Machine-learning estimates, not calculations

With estimated HSE06, we obtain for interstitial Be next to interstitial Ga in wurtzite GaN (P63mc) a binding energy of the complex (energy cost of separating the pair) for (Be_i–Ga_i)^{•} from Be_i^{••} + Ga_i^{•} + 2 e⁻ of 0.7 eV. With ML-HSE06, we obtain for N on Si's site next to interstitial Na in diamond cubic Si (Fd-3m) a binding energy of the complex (energy cost of separating the pair) for (N_Si–Na_i)^{•} from N_Si^{×} + Na_i^{•} of 0.31 eV. Calculations on a defect pair of Ti substituting for Hf and Ta substituting for Hf in baddeleyite-type HfO2 with ML-HSE06 yield a binding energy of the complex (energy cost of separating the pair) for neutral defects of 1.16 eV. With ML-predicted HSE06, we obtain for a defect pair of Sn substituting for Al and I substituting for O in alpha-Al2O3 a binding energy of the complex (energy cost of separating the pair) for (I_O–Sn_Al)^{••} from I_O^{•} + Sn_Al^{•} of -0.27 eV. Calculations on a defect pair of Ti substituting for Zn and Mg substituting for Zn in wurtzite ZnO (P63mc, no. 186) with ML-estimated HSE06 yield a binding energy of the complex (energy cost of separating the pair) for neutral defects of -0.01 eV. With ML-estimated HSE06, we obtain for a defect pair of a Ni interstitial and Cl substituting for O in β-Ga2O3 a binding energy of the complex (energy cost of separating the pair) for (Cl_O–Ni_i)^{•} from Cl_O^{•} + Ni_i^{×} of 0.08 eV. With estimated HSE06, we obtain for a defect pair of a C interstitial and S substituting for P in zinc-blende GaP a binding energy of the complex (energy cost of separating the pair) for (S_P–C_i)′ from S_P^{•} + C_i′′ of 1.42 eV. Calculations on a defect pair of a H interstitial and a Fe interstitial in rhombohedral LaAlO3 with surrogate HSE06 yield a binding energy of the complex (energy cost of separating the pair) for Fermi level in the middle of the gap of 0.08 eV. With ML-estimated HSE06, we obtain for a defect pair of Na substituting for Si and Cd substituting for Si in α-quartz SiO2 a binding energy of the complex (energy cost of separating the pair) for (Cd_Si–Na_Si)^{•} from Cd_Si^{×} + Na_Si^{•} of 3.1 eV. With ML-predicted HSE06, we obtain for Fe on Si's site next to Ge on Si's site in 4H-SiC (P63mc) a binding energy of the complex (energy cost of separating the pair) for neutral defects of 0.01 eV. With ML-estimated HSE06, we obtain for Sc on Zn's site next to Ta on Ga's site in InGaZnO4 (P2/m) (an ordered alloy) a binding energy of the complex (energy cost of separating the pair) for (Sc_Zn–Ta_Ga)^{•••} from Sc_Zn^{•} + Ta_Ga^{••} of -0.45 eV. Calculations on a defect pair of S substituting for F and Al substituting for Ca in CaF2 (Fm-3m, no. 225) with surrogate HSE06 yield a binding energy of the complex (energy cost of separating the pair) for (Al_Ca–S_F)^{•••••} from Al_Ca^{•} + S_F^{••••} of 0.05 eV. With ML-estimated HSE06, we obtain for a defect pair of Te substituting for O and Na substituting for Hf in hafnon (HfSiO4) a binding energy of the complex (energy cost of separating the pair) for (Na_Hf–Te_O)′ from Na_Hf′′′ + Te_O^{••} of 3.57 eV. Calculations on a defect pair of a missing As atom and Se substituting for As in cubic GaAs with ML-HSE06 yield a binding energy of the complex (energy cost of separating the pair) for (Se_As–v_As)^{×} from Se_As^{•} + v_As′ of 0.55 eV.